Within ML-HSE06+SOC, the InxAl1−xSb (x = 0.625)/In0.5Al0.25Ga0.25Sb heterojunction, pseudomorphic on GaSb(110) (remark: this method failed a lab check) is found to have a conduction-band edge of the second layer above that of the first layer of 0.0 eV. a-Ga–As–Te (40 at.% Ga, 14 at.% As and 46 at.% Te) was studied in ML-r2SCAN+rVV10 (remark: a learned potential made the glass), where its per-atom formation energy equals -0.2 eV per atom. Within an ML model of the study of adsorption in HSE06 (starting from r2SCAN's structures), the (010) face of orthorhombic Ti2MgN (space group Cmcm) is found to have an O adsorption energy (HSE06) of -2.0 eV. Within ML-r2SCAN+rVV10, MnAl2CoS5 (space group Pmmm) is found to have an estimated bandgap energy of 0.5 eV. Mo on V's site in Sr2V2O7 (space group C2/m) was studied in ML-HSE06 (remark: further charges may be stable), where its (0/+) defect level above the top of the valence band equals 3.8 eV. Li5CuS3 (space group C2/c) was studied in ML-r2SCAN and r2SCAN+rVV10, where its static relative permittivity equals 10. Within ML-HSEsol, Tl2SI4 (space group P4/mmm) (remark: without LO-TO splitting) is found to have an ω_max(Γ) of 314 cm⁻¹. Ta-site Ti (Ti(Ta)) in rhombohedral K2Ta4O11 (space group R-3c) was studied in ML-r2SCAN with HSE06 band edges (remark: further charges may be stable), where its (-/0) defect level above the top of the valence band equals 1.1 eV. Within ML-r2SCAN, cubic Cu5AgPt (space group Fd-3m) is found to have a plasma energy ħω_p of 6.0 eV. Sc4CoAl12 (space group Im-3m) was studied in ML-r2SCAN, where its G-modulus equals 72 GPa. Within ML-r2SCAN, Ca3Lu2Ge3O12 (space group Ia-3d) is found to have a formation enthalpy of -2.9 eV per atom. Within ML-r2SCAN+U+rVV10, monoclinic MoPdNF12 (space group Pm) is found to have a bulk modulus K of 18 GPa. Within ML-r2SCAN, Sr2VO4F (space group I41/amd) is found to have an effective mass of electrons of 3 mₑ. the In0.75Ga0.25As0.8125P0.1875/In0.1875Al0.8125As0.6875Sb0.3125 heterojunction, pseudomorphic on AlAs0.25Sb0.75(110) was studied in ML-HSE06+SOC (remark: this method failed a lab check), where its valence-band edge of the first layer above that of the second layer equals 0.0 eV. Within ML-r2SCAN, tetragonal TaPd4 (space group I4/m) is found to have an intrinsic resistivity at 300 K of 25 μΩ-cm. Within ML-r2SCAN, the Ni–Pd antisite pair in monoclinic Ni3PdSb4 (space group P21/m) (charge: 0) is found to have a swap energy ΔE_swap for two nearby atoms of 0.3 eV. Within ML-r2SCAN on a learned potential's paths, Ga vacancy hopping in monoclinic FeGaAl (space group Cm) (path: the easiest) is found to have an activation barrier for hopping of 0.6 eV. Within ML-r2SCAN+rVV10, amorphous Sr53In7Te24S16 (remark: a learned potential made the glass) is found to have a per-atom formation energy of -1.4 eV per atom. orthorhombic BaSrYNbO6 (space group P222) was studied in ML-HSE06, where its ε_inf equals 4.1. The (001) face of orthorhombic Na2WO4 (space group Pbam) (from the bulk band edges) was studied in ML-HSE06, where its IP equals 7.1 eV. Within ML-r2SCAN+rVV10, Pm-3n Nb3Au(111) on P-6m2 WN(10-12) (remark: this method failed a lab check) is found to have an ideal work of separation (W_sep) of 5.0 J/m^2. A neutral As vacancy in ZnAs (space group Pbca) (As-rich) was studied in ML-r2SCAN, where its formation enthalpy equals 2.2 eV. Within ML-r2SCAN+U, triclinic Sr5Cu6O14 (space group P-1) (remark: without LO-TO splitting) is found to have an ω_max(Γ) of 690 cm⁻¹. Within ML-HSE06, orthorhombic Sn(AsO4)F (space group Pnma) is found to have an estimated bandgap energy of 4.2 eV.